Estimates for ideal, clean interfaces

At the ML-predicted r2SCAN+rVV10 level, Fm-3m Ac(111) on Fm-3m Yb(111) shows a work of separation of 1.5 J/m².
According to ML-predicted r2SCAN+rVV10, Ti(0001) (P6_3/mmc) grown on TlSbTe2(0001) (R-3m) (remark: this method failed a lab check: work of separation) has a work of separation of 1.9 J/m².
At the ML-predicted r2SCAN+rVV10 level, InBi(001) (P4/nmm) grown on Ti2N(110) (P4_2/mnm) shows a work of separation of 2.7 J/m².
According to ML-predicted r2SCAN+rVV10, CaO(100) (Fm-3m) grown on CoAsS(010) (Pca2_1) has a work of separation of 0.5 J/m².
According to ML-predicted r2SCAN+rVV10, P63/mmc Mg(0001) on I41/amd NbBO4(100) (remark: this method failed a lab check: work of separation) has a work of separation of 1.7 J/m².
According to ML-predicted r2SCAN+rVV10, Ti6O(0001) (P-31c) grown on HoHg(111) (Pm-3m) has a work of separation of 3.1 J/m².
According to ML-predicted r2SCAN+rVV10, Y2C(0001) (R-3m) grown on CdSe(10-10) (P6_3mc) (remark: this method failed a lab check: work of separation) has a work of separation of 1.8 J/m².
According to ML-predicted r2SCAN+rVV10, Ir(111) (Fm-3m) grown on Pd3Sn(111) (Pm-3m) has a work of separation of 3.7 J/m².
At the ML-predicted r2SCAN+rVV10 level, Li(100) (Im-3m) grown on NdScO3(101) (Pnma) (remark: this method failed a lab check: work of separation) shows a work of separation of 1.4 J/m².
According to ML-predicted r2SCAN+rVV10, Fm-3m NiO(100) on Pnma SrHfO3(101) has a work of separation of 2.3 J/m².
At the ML-predicted r2SCAN+rVV10 level, ScSi(010) (Cmcm) grown on Cr2AlC(10-10) (P6_3/mmc) shows a work of separation of 1.8 J/m².
At the ML-predicted r2SCAN+rVV10 level, V2C(111) (Pbcn) grown on HoRh(100) (Pm-3m) shows a work of separation of 4.4 J/m².
According to ML-predicted r2SCAN+rVV10, Cu3Au(111) on WSi2(101) (molybdenum disilicide structure) (remark: this method has passed no lab check, and failed one on pairs that react) has a work of separation of 3.1 J/m².
According to ML-predicted r2SCAN+rVV10, Tc(10-10) (P6_3/mmc) grown on MgAu(110) (Pm-3m) has a work of separation of 3.1 J/m².
According to ML-predicted r2SCAN+rVV10, F-43m BN(110) on Fm-3m KI(100) has a work of separation of 0.3 J/m².
At the ML-predicted r2SCAN+rVV10 level, HfRu(111) (Pm-3m) grown on Pd13Te3(111) (Fd-3m) shows a work of separation of 4.9 J/m².